Correction: the ML-estimated static dielectric constant of Cu3MnNb2O9 is 22.9.

Correction: the ML-estimated band gap of HgOI is 1.96 eV.

Correction: the ML-estimated band gap of Dy4Se3S4 is 1.38 eV.

Correction: the ML-estimated bulk modulus of Zr2V3Co is 130 GPa.

Correction: the ML-estimated thermal conductivity of ZnB2Se4 is 3.58 W/(m K).

Correction: the ML-estimated highest Raman-active frequency of Sr(HO)2 (P-3m1, #164) is 3800 cm-1.

Correction: the ML-estimated highest Raman-active frequency of Ba2CaSO6 is 800 cm-1.

Correction: the ML-estimated room-temperature resistivity of LaAl4AuO2 [R-3m, #166] is 30.9 μΩ cm.